Estimates, from a fitted model

For each compound: ML-estimated lattice parameter [nm]; ML-estimated bulk modulus [gigapascals]; ML-estimated θ_D [K]; ML-estimated enthalpy of formation ΔH_f [eV per atom]; ML-estimated volume per atom V₀ [Å³]
trigonal K2Ge2Cd2O7 (P-3) | 0.786 61 300 -1.82 15.7
tetragonal BaNi0.9Co0.1Ge3 (I4mm) | 0.4522 73 310 -0.50 20
hexagonal Y2Cs3F9 (P63/mmc) | 0.684 26.9 210 -3.82 20
Co4Si2S3O7 (I41/amd) | 0.705 92 430 -1.68 13.2
cubic FeSi8Ni3 (Pm-3m) | 0.4890 161 530 -0.31 13.0
cubic Cd7Sb8Ru9 (Fm-3m) | 0.722 118 270 -0.14 19.5
tetragonal NdNi0.504Ru0.216Bi2.14 (P4/nmm) | 0.649 72 180 -0.62 26
hexagonal Pd2La (P6/mmm) | 0.698 103 210 -0.85 20
NdNiPO (P4/nmm) | 0.3973 115 310 -2.08 15.7
rhombohedral Si6Fe3Au (R-3m) | 0.4246 171 500 -0.25 13.3
hexagonal CdMgEr (P-62m) | 0.741 56 230 -0.30 24
hexagonal Sn4Pr5 (P63/mcm) | 0.920 56 200 -0.84 31
tetragonal Nd12Li11Fe3O28 (P4/mbm) | 0.690 123 440 -2.96 11.7
hexagonal As3CoInSe7 (P63) | 0.804 30.8 190 -0.28 24
hexagonal Ce16.3Ta0.4Rh61.6Cu21.7 (P6/mmm) | 0.5307 171 310 -0.44 15.7
tetragonal LaK3Cl6 (I4/mmm) | 0.941 17.3 190 -2.43 32